Predictions of a model fitted to DFT for real and hypothetical materials:

With ML-r²SCAN+rVV10, we obtain for Sn4BSe3 (R-3) a bulk modulus B_0 of 32 GPa.